Neither calculated nor measured, every value below is a machine-learned model's estimate of what the named method would find. Some random noise has been added.

The short answer is that the ML-HSE06 binding energy (cost of moving the two defects far apart, all species neutral) for a defect pair in bulk 2H-WSe2 with one Re atom in place of a host W atom next to the F interstitial is 0.85 eV.
For the dopant segregation energy (best interface site relative to the semiconductor interior, negative if the interface is preferred) for the Zn interstitial at the interface that SiGe(110) forms with Ti3Rh5 (relaxed from COD 1523696) (remark: an idealized interface), the ML-r2SCAN value is about -2.4 eV.
For the defect-pair binding energy (all species neutral, positive for attraction) for F occupying one O site in the first coordination shell of an interstitial Pd atom in CeO2 (Fm-3m), the ML-HSE06 value is 0.6 eV.
The ML-r2SCAN functional places the bulk-to-interface transfer energy (dopant energy at the best interface site minus that in the semiconductor) for interstitial Co at an interface site in the V3Sn/Si(111) stack (remark: an idealized interface) at -2.3 eV.
The entry for the defect in Si (Fd-3m) made by adding one Ru atom in an interstitial position to the vacancy-centred Sn2V cluster records the ML-HSE06 neutral-interstitial binding energy as 2.7 eV.
Evaluating the relaxed work of separation for Ag(111) on Ta-ended tungsten carbide-type TaN(10-12) with Cl at a coverage of 0.38 ML between them (remark: not checked against measurements) with ML-r2SCAN gives 0.2 J/m2.
Going by ML-HSE06, the complex binding energy (sum of the two neutral formation energies minus that of the neutral pair) for the 1NN complex of Se occupying one O site with an extra Pt atom between lattice sites in bixbyite In2O3 should be 0.8 eV.
Modelling S on the O sublattice adjacent to one Al atom in an interstitial position in hafnon, HfSiO4 with ML-HSE06, one finds that the pair dissociation energy (energy needed to split the neutral pair into isolated neutral defects) is 0.32 eV.
Note on Ge (Fd-3m) with one Te atom in place of a host Ge atom sitting right next to the Si_Ge substitutional defect: binding energy (energy released when two neutral defects form a neutral pair) with ML-HSE06 is 0.36 eV.
For a single Zr atom replacing Mo directly beside an interstitial vanadium atom in bulk 2H-MoS2, we find the ML-HSE06 complex binding energy (sum of the two neutral formation energies minus that of the neutral pair) to be 1.90 eV.
Method: ML-r2SCAN; property: segregation energy (best interface site versus semiconductor bulk, negative values favour pile-up); structure: substitutional P located at the Si(001)/amorphous Zr0.9Y0.1O1.95 boundary (remark: an idealized interface; a learned potential made the glass); value: -0.6 eV.
With the ML-r2SCAN functional, the relaxed work of separation (impurity left on the energetically preferred surface) for an overlayer of W(110) on X1 oxyorthosilicate-type La2SiO5(-101) with 4.8 atoms of Cl per square nanometre at the buried interface (remark: not checked against measurements) works out to 0.1 J/m².
